A fitted model's guesses for possibly hypothetical materials (not first-principles results)

crystal & symmetry & functional & Young's modulus (Y) [GPa] \\
\hline
LaNiC$_2$ (lanthanum nickel dicarbide) & Amm2, no. 38 & ML-DFT-r2SCAN & 208 \\